Estimated by a model fitted to DFT

crystal; method; remark; work of separation [J/m²]
ScPO4(100) with a Pd(111) overlayer; surrogate r2SCAN+rVV10; this method failed a lab check: a work of adhesion's change between two substrates; 0.8
AgAlS2(110)/Cu2HgGeS4(110) stack; surrogate r2SCAN+rVV10; -; 1
LaH2(110)/Sb2S3(100) stack; surrogate r2SCAN+rVV10; this method failed a lab check: work of separation; 2
BaSnF6(10-10)/CaMoO4(001) stack; surrogate r2SCAN+rVV10; -; 0.6
PdSi(101)/VRh3(100) stack; surrogate r2SCAN+rVV10; -; 3.9
YGe3(010)/NaF(100) stack; surrogate r2SCAN+rVV10; this method failed a lab check: work of separation; 0.6
VTc(100)/RbSmO2(0001) stack; surrogate r2SCAN+rVV10; this method failed a lab check: work of separation; 0.4
Cmcm HfGe2(010) on C2/c Ta2O5(110); surrogate r2SCAN+rVV10; this method failed a lab check: work of separation; 1.7
Bi2Ru2O7(111)/SrV2O6(100) stack; surrogate r2SCAN+rVV10; this method failed a lab check: work of separation; 0.8
Si-terminated Mo3Si(110) with a Mg(0001) overlayer; surrogate r2SCAN+rVV10; this method has passed no lab check, and failed one on pairs that react; 2
PdCu3(100)/Ag(111) stack; surrogate r2SCAN+rVV10; -; 2.9
ThSe(100)/BaCu2Se2(100) stack; surrogate r2SCAN+rVV10; this method failed a lab check: work of separation; 1.4
fcc Co(111)/PrCd(111) stack; surrogate r2SCAN+rVV10; -; 2.9
RuB2(210) with an Ag(111) overlayer; surrogate r2SCAN+rVV10; this method has passed no lab check, and failed one on pairs that react; 2.4
P4/nmm ZrSiS(001) on I4/mcm V5Si3(110); surrogate r2SCAN+rVV10; -; 1.9
Pm-3m YB6(110) on Cmcm Pd3Te2(010); surrogate r2SCAN+rVV10; -; 2.5
R-3 SbI3(10-11) on P4/nmm SnO(001); surrogate r2SCAN+rVV10; -; 0.3
Sr-terminated SrZrO3(101) with a Zr(0001) overlayer; surrogate r2SCAN+rVV10; this method failed a lab check: a work of adhesion's change between two substrates; 1.5
B-terminated ScB2(11−21) with an Au(001) overlayer; surrogate r2SCAN+rVV10; this method has passed no lab check, and failed one on pairs that react; 2.8
P4/mcc NbTe4(100) on P213 RuGe(100); surrogate r2SCAN+rVV10; this method failed a lab check: work of separation; 1.3